Estimates, from a fitted model

Columns: ML-estimated lattice component of the thermal conductivity [W m⁻¹ K⁻¹]; ML-estimated Debye temperature θ_D [K]; ML-estimated formation enthalpy [eV/atom]; ML-estimated melting temperature [kelvins]
NiSnTa, 4.68 299 -0.22 1605
InTe3As, 0.464 164 -0.21 748
Hf2GaTe, 6.1 240 -0.75 1893
Ge1.01Se0.75S0.25, 1.84 229 -0.30 858
CeRhIn4.89Sn0.11, 2.63 232 -0.52 1405
Ca0.828Fe4Sb12.04Pd0.092, 1.48 292 -0.17 1095
Cu2S3Zn, 5.7 313 -0.48 1167
KGePS4, 1.16 209 -0.69 812
BGaNi2Zr2, 8.1 413 -0.72 1644
AlBi3GeTe7, 0.483 160 -0.28 848
Rb0.12Cs0.88GaS2, 1.14 185 -1.29 1163
BiCsZn, 1.18 140 -0.37 890
Ce0.91Fe3.9Ni0.1Sb11.97, 1.49 299 -0.23 1201
Bi6Cd5Ga2, 0.86 129 0.00 461
CaK9LiSb4, 0.477 186 -0.62 1011
Ca4.5Ni9.5As7, 3.57 318 -0.70 1470
ScGeP, 9.6 439 -0.99 1515
GaRbSe2, 1.25 174 -1.12 1065
TbIn10Ga2, 0.85 161 -0.19 599
I-42d CuIn0.43Al0.57Te2, 4.24 212 -0.41 1138
Hf0.51S0.34CoSb, 3.33 343 -0.59 1519
AgAs3Cd3Sr, 1.17 216 -0.47 1196
Li(NiS)2, 5.01 329 -0.68 1247
I-42m HgNa2Se4Sn, 0.498 157 -0.73 921